Within ML-r2SCAN+rVV10 with HSE06 band edges, I4/m Ti5Te4(100) on R32 Ga7Te10(01-12) (remark: this method failed a lab check) is found to have an n-type barrier height of 0.79 eV.
NiAl (110) deposited on BaSO4 (001) was studied in ML-r2SCAN+rVV10 (remark: this method failed a lab check), where its work of separation equals 0.45 J m⁻².
Zn4Ga (I4/m, #87) was studied in ML-r²SCAN, where its bulk modulus B_0 equals 78 GPa.
Within ML-r2SCAN+rVV10 with HSE06 band edges, Sn (100) deposited on BeAl2O4 (101) is found to have an n-type barrier height of 4.57 eV.
AgMnH3 (R-3, #148) was studied in ML-r²SCAN, where its estimated band gap equals 0.38 eV.
Within ML-r2SCAN+rVV10, MgGa2SiAs4 (Amm2, #38) is found to have an average electron effective mass of 0.137 m_e.
Within ML-r²SCAN, Nb4VW3 (Pmmm, #47) is found to have a ħω_p of 5.11 eV.
Ca3La3Mg2Zn4Ni (P3m1, #156) was studied in ML-r²SCAN, where its E_f equals -0.20 eV atom⁻¹.